Estimated by a model fitted to DFT

SrTl(111) (Pm-3m) grown on AlF<sub>3</sub>(10-11) (R-3c)
functional: ML-r2SCAN+rVV10
remark: this method failed a lab check: work of separation
work of separation: 0.9 J/m²

NaAlF<sub>4</sub>(010) (Cmcm) grown on Dy<sub>2</sub>O<sub>3</sub>(110) (Ia-3)
functional: ML-r2SCAN+rVV10
work of separation: 1.39 J/m²

Nb<sub>3</sub>Sn(100) (Pm-3n) grown on YGa<sub>2</sub>(0001) (P6/mmm)
functional: ML-r2SCAN+rVV10
work of separation: 2.94 J/m²

YCu<sub>5</sub>(0001) (P6/mmm) grown on BaAg<sub>5</sub>(0001) (P6/mmm)
functional: ML-r2SCAN+rVV10
work of separation: 2.52 J/m²

P-3m1 Pd3P2S8(0001) on Pnma Ca3AsN(110)
functional: ML-r2SCAN+rVV10
work of separation: 0.71 J/m²

LuMg(110) (Pm-3m) grown on YbHg(111) (Pm-3m)
functional: ML-r2SCAN+rVV10
work of separation: 2.05 J/m²

Ti<sub>5</sub>Al<sub>2</sub>C<sub>3</sub>(0001) (R-3m) grown on Dy(0001) (P6<sub>3</sub>/mmc)
functional: ML-r2SCAN+rVV10
work of separation: 2.91 J/m²

MgB<sub>2</sub>(10-10) (P6/mmm) grown on Nb<sub>2</sub>AlC(0001) (P6<sub>3</sub>/mmc)
functional: ML-r2SCAN+rVV10
work of separation: 5.47 J/m²

Pt(001) on V-terminated V<sub>2</sub>AlC(0001)
functional: ML-r2SCAN+rVV10
remark: this method has passed no lab check, and failed one on pairs that react
work of separation: 6.11 J/m²

BaTe(100) (Fm-3m) grown on Na<sub>3</sub>OCl(100) (Pm-3m)
functional: ML-r2SCAN+rVV10
work of separation: 0.51 J/m²

SrRuO<sub>3</sub>(010) (Pnma) grown on FeNi<sub>3</sub>(100) (Pm-3m)
functional: ML-r2SCAN+rVV10
work of separation: 3.49 J/m²

Au(001) on ZrN(001)
functional: ML-r2SCAN+rVV10
remark: this method has passed no lab check, and failed one on pairs that react
work of separation: 2.44 J/m²

Cr<sub>5</sub>B<sub>3</sub>(101) (I4/mcm) grown on BiO<sub>2</sub>(100) (C2/c)
functional: ML-r2SCAN+rVV10
remark: this method failed a lab check: work of separation
work of separation: 3.28 J/m²

BaZnOS(110) (Cmcm) grown on CrGeTe<sub>3</sub>(0001) (R-3)
functional: ML-r2SCAN+rVV10
work of separation: 0.5 J/m²

Ti<sub>5</sub>Te<sub>4</sub>(110) (I4/m) grown on Ba<sub>2</sub>OTe(001) (P4/nmm)
functional: ML-r2SCAN+rVV10
remark: this method failed a lab check: work of separation
work of separation: 0.4 J/m²

Cmcm CrB(111) on Pm-3m BaSnO3(110)
functional: ML-r2SCAN+rVV10
remark: this method failed a lab check: work of separation
work of separation: 2.17 J/m²

P63/mmc Zr(0001) on P42/mnm RuO2(100)
functional: ML-r2SCAN+rVV10
work of separation: 6.49 J/m²

Ama2 Sr2SnS4(100) on Fdd2 Ag2O3(010)
functional: ML-r2SCAN+rVV10
work of separation: 1.36 J/m²

HfB<sub>2</sub>(10-11) (P6/mmm) grown on AlSb(111)B (F-43m)
functional: ML-r2SCAN+rVV10
remark: this method failed a lab check: work of separation
work of separation: 1.66 J/m²

P21/c La2SiO5(010) on C2/m ZnV2O6(10-1)
functional: ML-r2SCAN+rVV10
work of separation: 0.9 J/m²

Ni<sub>2</sub>B(101) (I4/mcm) grown on YSe(100) (Fm-3m)
functional: ML-r2SCAN+rVV10
work of separation: 2.54 J/m²

SiO<sub>2</sub>(10-11) (P3<sub>2</sub>21) grown on BaTiO<sub>3</sub>(110) (P4mm)
functional: ML-r2SCAN+rVV10
work of separation: 2.69 J/m²

P-3m1 Ba3MgNb2O9(10-12) on F-43m BeTe(110)
functional: ML-r2SCAN+rVV10
work of separation: 1.08 J/m²

Pm-3m TbMg(111) on C2/m Pt3Si(110)
functional: ML-r2SCAN+rVV10
work of separation: 4.06 J/m²

SrNbO<sub>3</sub>(101) (Pnma) grown on Sn(110) (I4<sub>1</sub>/amd)
functional: ML-r2SCAN+rVV10
work of separation: 1.34 J/m²

ThTe(110) (Pm-3m) grown on GeSe(001) (Pnma)
functional: ML-r2SCAN+rVV10
remark: this method failed a lab check: work of separation
work of separation: 1.25 J/m²

Cd(10-11) (P6<sub>3</sub>/mmc) grown on Sc<sub>2</sub>Te<sub>3</sub>(001) (Fddd)
functional: ML-r2SCAN+rVV10
remark: this method failed a lab check: work of separation
work of separation: 0.6 J/m²

NiS(02-21) (R3m) grown on VNi<sub>3</sub>(001) (I4/mmm)
functional: ML-r2SCAN+rVV10
work of separation: 3.4 J/m²

Cmc21 Bi2SiO5(110) on Fm-3m BaO(100)
functional: ML-r2SCAN+rVV10
work of separation: 0.72 J/m²

Pt<sub>5</sub>Se<sub>4</sub>(001) (P2<sub>1</sub>/c) grown on KAs(001) (P2<sub>1</sub>2<sub>1</sub>2<sub>1</sub>)
functional: ML-r2SCAN+rVV10
remark: this method failed a lab check: work of separation
work of separation: 0.74 J/m²

Fd-3m LaRu2(100) on Cmcm CaAg(001)
functional: ML-r2SCAN+rVV10
work of separation: 2.15 J/m²

Ni(111) on YOF(0001)
functional: ML-r2SCAN+rVV10
remark: this method failed a lab check: a work of adhesion's change between two substrates
work of separation: 0.59 J/m²